| compound | space group | case | method | result |
|---|---|---|---|---|
| Mo(AsO4)F | #15 | at 300 K | ML-r2SCAN+U | lattice thermal conductivity κl in the absence of isotopic disorder 2.70 W m⁻¹ K⁻¹ |
| NiZnSnO4 | Imma | at 300 K | ML-r2SCAN meta-GGA | lattice thermal conductivity κl in the absence of isotopic disorder 24.8 W m⁻¹ K⁻¹ |
| CaMg26O27 | #225 | at 300 K | ML-r2SCAN+rVV10 | lattice thermal conductivity κl in the absence of isotopic disorder 27.1 W m⁻¹ K⁻¹ |
| silver indium selenide (AgInSe2) | #2 | at 300 K | ML-r2SCAN+rVV10 | lattice thermal conductivity κl in the absence of isotopic disorder 0.66 W m⁻¹ K⁻¹ |
| LaY7Pa8O32 | #30 | at 300 K | ML-r2SCAN meta-GGA | lattice thermal conductivity κl in the absence of isotopic disorder 4.5 W m⁻¹ K⁻¹ |
| Mn2SiO5 | #96 | at 300 K | ML-r2SCAN meta-GGA | lattice thermal conductivity κl in the absence of isotopic disorder 6.9 W m⁻¹ K⁻¹ |
| NaMnPaS4 | #74 | at 300 K | ML-r2SCAN+rVV10 | lattice thermal conductivity κl in the absence of isotopic disorder 1.93 W m⁻¹ K⁻¹ |
| YSi2BiTe3S3 | #21 | at 300 K | ML-r2SCAN+rVV10 | lattice thermal conductivity κl in the absence of isotopic disorder 1.46 W m⁻¹ K⁻¹ |
| Rb2ZnSnTe4 | #9 | - | ML-r2SCAN+rVV10 | isotopically pure average lattice thermal conductivity at 300 K (r2SCAN, BTE) 0.40 W m⁻¹ K⁻¹ |
| BaCa2As2 | #164 | at 300 K | ML-r2SCAN+rVV10 | lattice thermal conductivity κl in the absence of isotopic disorder 3.8 W m⁻¹ K⁻¹ |
| yttrium orthovanadate (YVO4) | #14 | temperature: 300 | ML-r2SCAN meta-GGA | isotopically pure average lattice thermal conductivity at 300 K (r2SCAN, BTE) 2.42 W m⁻¹ K⁻¹ |
| AcDy3O6 | P-3m1 | at 300 K | ML-r2SCAN meta-GGA | lattice thermal conductivity κl in the absence of isotopic disorder 5.4 W m⁻¹ K⁻¹ |
| La2YO4Br | #123 | - | ML-r2SCAN meta-GGA | isotopically pure average lattice thermal conductivity at 300 K (r2SCAN, BTE) 5.6 W m⁻¹ K⁻¹ |
| CaTe | F-43m | - | ML-r2SCAN meta-GGA | isotopically pure average lattice thermal conductivity at 300 K (r2SCAN, BTE) 3.4 W m⁻¹ K⁻¹ |
| MgTa2Co3Sb3 | Cc | at 300 K | ML-r2SCAN meta-GGA | lattice thermal conductivity κl in the absence of isotopic disorder 10.6 W m⁻¹ K⁻¹ |
| Ba4PbO5 | #79 | at 300 K | ML-r2SCAN meta-GGA | lattice thermal conductivity κl in the absence of isotopic disorder 1.19 W m⁻¹ K⁻¹ |
| Sr5TaN5 | P4/nbm | at 300 K | ML-r2SCAN meta-GGA | lattice thermal conductivity κl in the absence of isotopic disorder 2.76 W m⁻¹ K⁻¹ |
| ZrOSe | #129 | - | ML-r2SCAN+rVV10 | isotopically pure average lattice thermal conductivity at 300 K (r2SCAN, BTE) 14.7 W m⁻¹ K⁻¹ |
| strontium phosphide (Sr3P2) | #62 | at 300 K | ML-r2SCAN+rVV10 | lattice thermal conductivity κl in the absence of isotopic disorder 1.94 W m⁻¹ K⁻¹ |
| Mg3ZnCu8O12 | #6 | at 300 K | ML-r2SCAN+U | lattice thermal conductivity κl in the absence of isotopic disorder 10.1 W m⁻¹ K⁻¹ |
| cobalt metagermanate (CoGeO3) | #15 | at 300 K | ML-r2SCAN+U | lattice thermal conductivity κl in the absence of isotopic disorder 9.3 W m⁻¹ K⁻¹ |
| samarium orthoferrite (SmFeO3) | #62 | at 300 K | ML-r2SCAN+U | lattice thermal conductivity κl in the absence of isotopic disorder 6.0 W m⁻¹ K⁻¹ |
| Pb2Ni(PO4)2 | #14 | at 300 K | ML-r2SCAN+U | lattice thermal conductivity κl in the absence of isotopic disorder 1.11 W m⁻¹ K⁻¹ |
| BaCu2P2Se6 | P-1 | at 300 K | ML-r2SCAN+rVV10 | lattice thermal conductivity κl in the absence of isotopic disorder 0.62 W m⁻¹ K⁻¹ |